Output of a DFT surrogate

Formula  Space group  System  Functional  Remark  Result
ordered Rb$_{1.5}$K$_{0.5}$AuO$_{4}$  P$\bar{3}$m1  -  ML-r²SCAN shifted to the HSE06 gap  -  refractive index at 589 nm (across c) 1.93
ordered In$_{0.5}$Al$_{0.5}$BO$_{3}$  R$\bar{3}$  at 300 kelvin  ML-r2SCAN meta-GGA  -  heat capacity weighted anharmonic linewidth percent of frequency 0.83
CrTiO$_{3}$  R3c  neutral Va$_\text{Cr}$ defect, Cr-rich  ML-r2SCAN meta-GGA  -  change of net moment -3.02 μB
Sr$_{9}$B$_{3}$P$_{3}$SeO$_{10}$  Cc  at 300 kelvin  ML-r²SCAN+rVV10  -  lattice thermal conductivity (c) 1.34 W/(m K)
Rb$_{2}$BiSeBrCl$_{2}$  P$\bar{3}$m1  -  ML-r²SCAN+rVV10 and r²SCAN  -  electron polaron binding 58 meV
Ba$_{3}$V$_{2}$Si$_{7}$Ge$_{3}$Ir$_{6}$  Pmn2$_{1}$  -  ML-r2SCAN meta-GGA  -  elastic constant (C44) 64.8 GPa
LaY$_{3}$O$_{6}$  C2  Va$_\text{O}$ defect, at the chemical potential limit most favorable to the defect  ML-r²SCAN with HSE06 band edges  further charges may be stable  formation energy with Fermi level at valence band top (charge -1) 5.80 eV
In$_{3}$Ag(O$_{2}$)$_{4}$  I$\bar{4}$2m  -  ML-r²SCAN+rVV10 shifted to the HSE06 gap  -  predicted onset above band gap 0.221 eV
(N$_{2}$H$_{5}$)(SbF$_{4}$)  C2/c  -  ML-r²SCAN + SOC  -  r2SCAN gap with the coupling 5.00 eV
GeNbP$_{3}$  R$\bar{3}$  P$_\text{i}$ defect  ML-r²SCAN, against HSE06's band edges  -  defect's deepest level, from the nearer band edge 0.207 eV
Sc6Al6AgAu  C2/m  -  ML-r2SCAN meta-GGA  probably metallic, and in good metals electrons carry most of the heat  minimum lattice thermal conductivity 0.99 W/(m K)
Y4FeSb8Rh7  Pbca  -  ML-r2SCAN meta-GGA  -  spin polarisation of current 14 %